# Estimates from a network trained on simulations for known or invented materials (not simulated directly)

Compound; Symmetry; Theory; Estimated bandgap energy [eV]
In1 O13 Ta1 W4; P2/m, monoclinic; ML-hybrid DFT (HSE06); 0.77
Lu2Zr2O7; C2/m; ML-PBE0; 6.55
Cs4 O5 Te1; I4, tetragonal; ML-hybrid DFT (HSE06); 3.41
K2 O4 Rb1 V1; I-42m, tetragonal; ML-hybrid DFT (HSE06); 5.43